{"formula": "AgGaCl₄", "sg": "Pna2₁", "xc": "ML-r2SCAN and r2SCAN+rVV10", "electronic permittivity": 3.04}
{"formula": "Ba₃Ta₂S₈", "sg": "P2/m", "xc": "ML-r2SCAN meta-GGA", "electronic permittivity": 7.02}
{"formula": "FeAsO4", "sg": "P3121", "xc": "ML-r2SCAN meta-GGA", "electronic permittivity": 3.32}
{"formula": "FeV₃(AsO₄)₆", "sg": "R3", "xc": "ML-HSE06 hybrid DFT", "electronic permittivity": 3.97}
{"formula": "LiInSe₂", "sg": "I4₁/amd", "xc": "ML-r2SCAN meta-GGA", "electronic permittivity": 8.8}
{"formula": "Sm2GeS5", "sg": "Pbam", "xc": "ML-r2SCAN meta-GGA", "electronic permittivity": 9.5}
{"formula": "Sr(OH)I·4H2O", "sg": "P-1", "xc": "ML-r2SCAN and r2SCAN+rVV10", "electronic permittivity": 2.66}
{"formula": "Sr₂NiTeO₆", "sg": "R3̄m", "xc": "ML-HSE06 hybrid DFT", "electronic permittivity": 3.68}
{"formula": "Sc17Mo3TcO35F", "sg": "P1", "xc": "ML-r2SCAN meta-GGA", "electronic permittivity by r2SCAN": 5.13}
{"formula": "MgBa₃Se₄", "sg": "P4̄3m", "xc": "ML-r2SCAN meta-GGA", "electronic permittivity by r2SCAN": 4.31}
{"formula": "MgZn₄Te₅", "sg": "P3m1", "xc": "ML-r2SCAN and r2SCAN+rVV10", "electronic permittivity": 6.99}
{"formula": "SrZnGeO₄", "sg": "P6₃", "xc": "ML-r2SCAN meta-GGA", "electronic permittivity": 3.16}
{"formula": "Rb2TePSe2", "sg": "Pnma", "xc": "ML-HSE06 hybrid DFT", "electronic permittivity": 4.44}
{"formula": "Na2CuPS4", "sg": "I-4", "xc": "ML-r2SCAN meta-GGA", "electronic permittivity by r2SCAN": 4.77}
{"formula": "CaZn₂F₆", "sg": "Pbcn", "xc": "ML-HSE06 hybrid DFT", "electronic permittivity": 2.20}
{"formula": "ScGeBO₅", "sg": "C2/c", "xc": "ML-r2SCAN meta-GGA", "electronic permittivity": 3.79}
{"formula": "HfZrCd₂Sn₂Au₂Se₈", "sg": "C2/m", "xc": "ML-r2SCAN and r2SCAN+rVV10", "electronic permittivity": 13.5}
{"formula": "PbP₂O₄", "sg": "C2/c", "xc": "ML-r2SCANh", "electronic permittivity": 3.56}
{"formula": "Li10MnO6", "sg": "Pc", "xc": "ML-r2SCAN meta-GGA", "electronic permittivity by r2SCAN": 3.04}
{"formula": "BaSiS3", "sg": "C2", "xc": "ML-r2SCAN meta-GGA", "electronic permittivity": 4.43}
{"formula": "Na2AgP", "sg": "P42/m", "xc": "ML-HSE06 hybrid DFT", "electronic permittivity": 7.51}
{"formula": "Y₂Ge₂O₇", "sg": "Fd3̄m", "xc": "ML-r2SCAN meta-GGA", "electronic permittivity": 4.03}
{"formula": "ZnCaOSe", "sg": "Pca2₁", "xc": "ML-r2SCAN meta-GGA", "electronic permittivity": 4.81}
{"formula": "MgIrO4", "sg": "P21", "xc": "ML-HSE06 hybrid DFT", "electronic permittivity": 12.9}
{"formula": "Sr₂ZnN₂", "sg": "I4/mmm", "xc": "ML-HSE06 hybrid DFT", "electronic permittivity": 5.20}
{"formula": "Ca2BiSbO6", "sg": "C2/m", "xc": "ML-HSE06 hybrid DFT", "electronic permittivity": 4.34}
{"formula": "Y₂MgB₂Se₅", "sg": "P3m1", "xc": "ML-HSEsol", "electronic permittivity": 6.79}
{"formula": "Na₂GeOS₂", "sg": "Cmc2₁", "xc": "ML-r2SCAN meta-GGA", "electronic permittivity by r2SCAN": 3.42}
{"formula": "CaYNiF₇", "sg": "Pmn2₁", "xc": "ML-r2SCAN+U and HSE06", "electronic permittivity": 2.22}
{"formula": "Bi₂SF₄", "sg": "C2/c", "xc": "ML-r2SCAN meta-GGA", "electronic permittivity by r2SCAN": 5.12}
{"formula": "SrZnSiS₄", "sg": "P3₁", "xc": "ML-r2SCAN meta-GGA", "electronic permittivity": 4.73}
{"formula": "Sr₂N₂S", "sg": "I4₁/amd", "xc": "ML-r2SCAN meta-GGA", "electronic permittivity by r2SCAN": 5.20}